Every entry in this file is a machine-learned estimate of what the listed functional would return, not a calculated or measured result. Some random noise has been added.

For the Be-on-Si substitution at the Si(111) face beneath a layer of NbAu2 (relaxed from COD 1510446) (remark: an idealized interface), the interface segregation energy (referenced to the dopant inside the semiconductor, negative if the best interface site attracts it) at the ML-estimated r2SCAN level of theory is about -1.9 eV.
ML-estimated r2SCAN interfacial dopant segregation energy for Pt at an interstitial site where Os meets Si(110) (remark: an idealized interface): about -1.97 eV.
Based on ML-estimated r2SCAN, the energy of segregation (dopant at the optimal interface site minus dopant in the semiconductor) for Te on the Ge sublattice at the V3Si/Ge(110) interface (remark: an idealized interface) is estimated at -2.48 eV.
Estimated defect-pair binding energy for ZrO2 (P21/c) containing one Cd atom in place of a host Zr atom and an interstitial Nb atom as nearest neighbours (remark: all defects neutral) (ML-estimated HSE06): about 5.98 eV.
In the ML-estimated r2SCAN+rVV10 description of the Bi(0001)/VC(001) (rock salt structure) boundary decorated with S at a coverage of 1.67 ML (remark: this method has passed no lab check, and failed one on pairs that react), the work of separation (relaxed separated slabs minus the joined interface, per unit area, with the impurity on its preferred side) is 0.5 J/m2.
ML-estimated HSE06 association energy (energy released on pairing, with all species neutral) for the nearest-neighbour pair of a single Zn atom replacing Sn and the F_i defect in litharge-type SnO: about 1.5 eV.
With the ML-estimated r2SCAN functional, the segregation energy per dopant atom for Bi on a host lattice site at the Si(001) face beneath a layer of NbAl3 (D022) (remark: an idealized interface) works out to -0.88 eV.
